## Mg15Ni14O32 in R32
ML-r²SCAN results
energy separation to the next conduction band: 0.05 eV

## Br3Cl6Rb3Sb2 in P-3m1
ML-r²SCAN+rVV10 results
energy separation to the next conduction band: 0.23 eV

## Rb3AsBr6 in P21/c
ML-r²SCAN+rVV10 results
energy separation to the next conduction band: 0.00 eV

## GaH6Na3 in P2_1/c
ML-r²SCAN results
energy separation to the next conduction band: 0.46 eV

## Ca6S5Se in Pna2_1
ML-r²SCAN+rVV10 results
energy separation to the next conduction band: 0.03 eV

## Ba2IN in Pm
ML-r²SCAN+rVV10 results
energy separation to the next conduction band: 0.86 eV

## CsF6Na2Rh in R-3
ML-r²SCAN results
energy separation to the next conduction band: 0.04 eV

## Rb3B6O10Cl in R3m
ML-r²SCAN results
energy separation to the next conduction band: 1.08 eV

## Li6HgBr2F6 in Fm-3m
ML-r²SCAN results
energy separation to the next conduction band: 3.85 eV

## Cu5In9KP7S9 in P-1
ML-r²SCAN results
energy separation to the next conduction band: 0.40 eV

## BiInS4Zn in Imma
ML-r²SCAN results
energy separation to the next conduction band: 0.37 eV

## AlF6RbZn in Pnma
ML-r²SCAN+rVV10 results
energy separation to the next conduction band: 1.22 eV

## Al2La6S14Si in P3
ML-r²SCAN+rVV10 results
energy separation to the next conduction band: 0.26 eV

## RbLiGeF6 in P312
ML-r²SCAN results
energy separation to the next conduction band: 3.42 eV

## O12Rb2SW3 in P6_3
ML-r²SCAN results
energy separation to the next conduction band: 0.02 eV

## AgAl2CuS4 in I-42m
ML-r²SCAN results
energy separation to the next conduction band: 0.70 eV

## As2O8Sn3 in C2/c
ML-r²SCAN results
energy separation to the next conduction band: 0.09 eV

## BeCl5Tl3 in I4/mcm
ML-r²SCAN+rVV10 results
energy separation to the next conduction band: 0.23 eV

## As2Cs3In in P2_1/c
ML-r²SCAN+rVV10 results
energy separation to the next conduction band: 0.43 eV

## BeO3Si in Ibam
ML-r²SCAN results
energy separation to the next conduction band: 2.07 eV

## CaCl2H6N2 in Imma
ML-r²SCAN+rVV10 results
energy separation to the next conduction band: 1.17 eV

## InS6SmZn3 in P-1
ML-r²SCAN results
energy separation to the next conduction band: 0.36 eV

## Hf7Sc7H6C22N37 in P-1
ML-r²SCAN+rVV10 results
energy separation to the next conduction band: 0.10 eV

## BrI2NaSr in Cmcm
ML-r²SCAN+rVV10 results
energy separation to the next conduction band: 0.30 eV